Estimates, from a fitted model

AsBaS$_{3}$ (P2$_{1}$/c)'s ML-estimated energy gap is 2.8 eV.

In stannite Ag$_{2}$SnCdSe$_{4}$ the ML-estimated energy gap is 0.77 eV at room temperature.